Machine-learning estimates, not calculations

Task: estimate the ML-HSE06 result for the Sc_Si-Y_Si pair in α-quartz SiO2 (remark: shallow levels aren't counted).
Answer: transition level for +1/0 relative to the VBM 1.13 eV

Task: estimate the ML-HSE06 result for Y at a site normally held by Ga immediately neighbouring substitutional Cl on the N site in wurtzite GaN.
Answer: complex binding energy for total charge 0 0.14 eV

Q: What does ML-predicted HSE06 give for La at a Hf site paired with substitutional W on the Zr sublattice in HfZrO4 (Pc) (an ordered alloy) (remark: shallow levels aren't counted)?
A: The -3/-4 thermodynamic level (from VBM) is 5.16 eV.

Q: What does surrogate HSE06 give for Sc on C's site next to interstitial Na in 4H-SiC?
A: The complex binding energy for total charge +1 is 0.67 eV.

Task: estimate the surrogate r2SCAN result for As atom at an interstitial site carrying total charge -1 in ZnTe (zinc-blende).
Answer: migration barrier 0.53 eV

Task: estimate the ML-predicted r2SCAN result for S_Ta–V_Ta pair in Ta (Im-3m) (bcc).
Answer: hopping barrier for long-range diffusion 1.06 eV

Q: What does surrogate HSE06 give for P at a site normally held by O directly beside the Cu interstitial in monoclinic HfO2 (P21/c)?
A: The fixed-charge binding energy (q = +7) is -1.6 eV.

Q: What does ML-HSE06 give for I(i)^+1 in LiTaO3 (R3c) (rhombohedral)?
A: The long-range migration barrier is 1.22 eV.

Q: What does ML-estimated HSE06 give for a single As atom replacing O immediately neighbouring an interstitial Mn atom in bixbyite In2O3 (remark: shallow levels aren't counted)?
A: The ε(+6/+5) − E_V is 0.63 eV.

Task: estimate the ML-HSE06 result for Sb_Zn with a neighbouring V_Zn in the -2 charge state in ZnS (F-43m) (zinc-blende).
Answer: migration enthalpy 1.55 eV

Task: estimate the estimated HSE06 result for a complex of Ag substituting for Zn and an extra, interstitial Cr atom in wurtzite ZnO (remark: shallow levels aren't counted).
Answer: E(+2/+1) − E_VBM 0.92 eV

Q: What does estimated HSE06 give for an extra N atom between lattice sites immediately neighbouring the Pd_Si substitutional defect in silicon (remark: shallow levels aren't counted)?
A: The transition level above valence band (+1/0) is 0.38 eV.

Task: estimate the ML-HSE06 result for B at a Si site next to a Na_i interstitial in SiGe, ordered as zinc blende (the real alloy is random).
Answer: binding energy associated with B_Si(-1) + Na_i(+1) → B_Si–Na_i(0) 0.34 eV

Task: estimate the ML-predicted HSE06 result for the Hf_Al-Cr_i pair in α-Al2O3.
Answer: energy lowering upon pairing, Hf_Al(-1) + Cr_i(0) → Hf_Al–Cr_i(-1) 1.85 eV

Task: estimate the ML-HSE06 result for vacancy-mediated Cd diffusion in ZrO2 (P42/nmc) (tetragonal, on Zr's site, paired with a vacancy of Zr, charge -6).
Answer: diffusion barrier 2.73 eV

Task: estimate the surrogate HSE06 result for a complex of Cl at a N site and O in place of one N atom in BN (F-43m) (remark: shallow levels aren't counted).
Answer: charge transition level (+3/+1) below the conduction band minimum 2.28 eV